monoclinic Cs5Rb5Na2Br12 [C2/m]; ML-r²SCAN+rVV10; estimated energy gap 4.63 eV
tetragonal Ca2Ti2O5Cl2 [I4/mmm]; ML-r²SCAN+rVV10; estimated energy gap 2.53 eV
tetragonal MnPt12Ga3 [P4/mmm]; ML-DFT (r2SCAN); estimated energy gap 0.00 eV
monoclinic IrPd8Fe2 [C2/m]; ML-DFT (r2SCAN); estimated energy gap 0.00 eV
monoclinic CsRbTaI5Cl [Pc]; ML-r²SCAN+rVV10; estimated energy gap 0.50 eV
monoclinic Mg7Sn4 [C2/m]; ML-r²SCAN+rVV10; estimated energy gap 0.00 eV
monoclinic CrNb2O5N [Cm]; ML-r²SCAN+U; estimated energy gap 1.78 eV
orthorhombic TbZr3Ir2 [Fmm2]; ML-DFT (r2SCAN) (remark: 4f levels left out); estimated energy gap 0.00 eV